Task: estimate the ML-r2SCAN with HSE06 band edges result for a chlorine atom occupying an oxygen lattice site (ClO) in Cu$_2$InGaO$_4$ in P$\bar{3}$m1 (remark: further charges may be stable).
Answer: trap level E$_t$ − E$_v$ (0/1-) 1.91 eV

Task: estimate the ML-hybrid DFT (HSE06) result for Co on Y's site in Y2(CO3)3 in I213 (remark: further charges may be stable).
Answer: trap level E$_t$ − E$_v$ (0/1-) 2.08 eV

Q: What does ML-r2SCAN with HSE06 band edges give for a gallium atom occupying a silicon lattice site (GaSi) in X1-yttrium orthosilicate (remark: further charges may be stable)?
A: The trap level E$_t$ − E$_v$ (0/1-) is 1.24 eV.

Q: What does ML-hybrid DFT (HSE06) give for a lithium atom occupying a magnesium lattice site (LiMg) in CaMgP$_2$O$_7$ (calcium magnesium pyrophosphate) in P$\bar{1}$ (remark: further charges may be stable)?
A: The trap level E$_t$ − E$_v$ (0/1-) is 0.78 eV.

Q: What does ML-DD-RSH-CAM give for K on Ba's site in BaSi4O9 in P321 (remark: further charges may be stable)?
A: The trap level E$_t$ − E$_v$ (0/1-) is 2.28 eV.

Q: What does ML-hybrid DFT (HSE06) give for Sb on Se's site in AgInP2Se6 in P-31c (remark: further charges may be stable)?
A: The trap level E$_t$ − E$_v$ (0/1-) is 0.99 eV.

Q: What does ML-r2SCAN with HSE06 band edges give for a vanadium atom occupying a neptunium lattice site in Ra$_2$DyNpO$_6$ in P2$_1$/c (remark: further charges may be stable; 4f levels left out)?
A: The trap level E$_t$ − E$_v$ (0/1-) is 2.12 eV.

Task: estimate the ML-r2SCAN with HSE06 band edges result for Pr on Ge's site in MgGeN2 in I-42d (remark: further charges may be stable; 4f levels left out).
Answer: trap level E$_t$ − E$_v$ (0/1-) 1.28 eV

Task: estimate the ML-r2SCAN with HSE06 band edges result for the fluorine self-interstitial (F$_{\mathrm{i}}$) in CaBiF$_5$ in C2/c (remark: further charges may be stable).
Answer: trap level E$_t$ − E$_v$ (0/1-) 1.27 eV

Q: What does ML-r2SCAN with HSE06 band edges give for a magnesium atom occupying a gallium lattice site (MgGa) in GaAlO$_3$ in R32 (remark: further charges may be stable)?
A: The trap level E$_t$ − E$_v$ (0/1-) is 1.28 eV.

Q: What does ML-hybrid DFT (HSE06) give for a chlorine atom occupying an oxygen lattice site (ClO) in LaBiCu$_2$O$_2$Se$_2$ in P4mm (remark: further charges may be stable)?
A: The trap level E$_t$ − E$_v$ (0/1-) is 1.20 eV.

Task: estimate the ML-r2SCAN with HSE06 band edges result for Si on N's site in Si3O3N2 in Ima2 (remark: further charges may be stable).
Answer: trap level E$_t$ − E$_v$ (0/1-) 3.67 eV